Estimated by a model fitted to DFT

Q: What does estimated r2SCAN+rVV10 give for a BaSnO3 (100)/InGaP2 (001) [zincblende (100)] junction?
A: The ideal work of separation is 1.42 J m⁻².

Task: estimate the estimated r2SCAN+rVV10 result for R-3m RbDyO2(0001) on I41/a SrMoO4(101).
Answer: ideal work of separation 0.53 J m⁻²

Task: estimate the estimated r2SCAN+rVV10 result for P6/mmm LaCu2(10-10) on Fd-3m LaRh2(110).
Answer: ideal work of separation 3.17 J m⁻²

Task: estimate the estimated r2SCAN+rVV10 result for a VH2 (111)/HfMo2 (100) junction.
Answer: ideal work of separation 3.45 J m⁻²

Task: estimate the estimated r2SCAN+rVV10 result for a BeAl2O4 (010)/NdPO4 (010) junction.
Answer: ideal work of separation 1.12 J m⁻²

Task: estimate the estimated r2SCAN+rVV10 result for Ni(001) on TaN(110) (rock salt structure) (remark: this method has passed no lab check, and failed one on pairs that react).
Answer: ideal work of separation 4.03 J m⁻²

Task: estimate the estimated r2SCAN+rVV10 result for a ZrNi3 (10-10)/SrAgP (0001) junction (remark: this method failed a lab check: work of separation).
Answer: ideal work of separation 2.41 J m⁻²

Task: estimate the estimated r2SCAN+rVV10 result for a PtSi (101)/HoRh (110) junction.
Answer: ideal work of separation 3.1 J m⁻²

Task: estimate the estimated r2SCAN+rVV10 result for a TiAl (101)/tetragonal BaTiO3 (110) junction (remark: this method failed a lab check: work of separation).
Answer: ideal work of separation 2.07 J m⁻²

Q: What does estimated r2SCAN+rVV10 give for a Tm (0001)/Ti2InN (10-10) junction?
A: The ideal work of separation is 2.38 J m⁻².

Task: estimate the estimated r2SCAN+rVV10 result for a SiTe2 (01-11)/Ca2Ge (001) junction (remark: this method failed a lab check: work of separation).
Answer: ideal work of separation 1.24 J m⁻²

Task: estimate the estimated r2SCAN+rVV10 result for a GaAs (111)B/CeO2 (111) junction.
Answer: ideal work of separation 0.97 J m⁻²